# Values estimated by a neural network for known or invented materials (not simulated directly)

At the ML-r²SCAN+rVV10 level, amorphous Si0.714C0.286:H (58 at.% H, mass density 1.766 g cm⁻³) (remark: a learned potential made the glass) shows a modulus of elasticity in tension of 44.7 GPa. According to ML-r²SCAN, GdB2 on AlGaSb2(001) has an interfacial energy σ of 0.45 J m-2. At the ML-r²SCAN+rVV10 level, CdAs2SiN4 in Pmn21, no. 31 shows a bulk elastic modulus of 119 GPa. At the ML-r²SCAN level, amorphous Fe-B-C (23 at.% B and 5 at.% C, balance Fe) (remark: a learned potential made the glass) shows a ΔEf of 0.05 eV/atom. At the ML-r²SCAN level, MnSc2Hf2C5 in C2/m, no. 12 shows a shear modulus G of 150 GPa. According to ML-r²SCAN+rVV10 with HSE06 band edges, 1L Bi2Te3 on a Ru (11-20) electrode (remark: this method failed a lab check) has an n-type SBH of -0.52 eV. At the ML-r²SCAN on a learned potential's paths level, oxygen vacancy migration in Sr5GaReNO5 in R3m, no. 160 (path: the easiest) shows a migration barrier of 1.79 eV. At the ML-HSE06 with spin–orbit coupling level, the ZnSe0.6875Te0.3125/In0.1875Al0.3125Ga0.5As heterojunction, strained to Al0.75Ga0.25As (001) (remark: this method failed a lab check) shows a conduction band offset ΔEc (positive if lower in ZnSe0.6875Te0.3125) of -0.06 eV. At the ML-r²SCAN with HSE06 band edges level, Pd3Sn on GaP(001) (remark: this method failed a lab check) shows an n-type SBH of 1.29 eV. According to ML-r²SCAN, CuAg6Au5 in Immm has an intraband plasma frequency of 8.04 eV. According to ML-r²SCAN, amorphous aluminum yttrium silicon oxide (Al0.57Y0.31Si0.12O1.56) (remark: a learned potential made the glass) has a static k value of 10.8. According to ML-r²SCAN+rVV10 with HSE06 band edges, monolayer MoSe2 on In(001) (remark: this method failed a lab check) has an n-type SBH of 0.53 eV.